* P in Cu at 550 K: ML-DFT-r2SCAN ΔG_seg (bulk → GB) -0.87 eV
* I impurity in Al at T = 450 K: ML-DFT-r2SCAN ΔG_seg (bulk → GB) -1.81 eV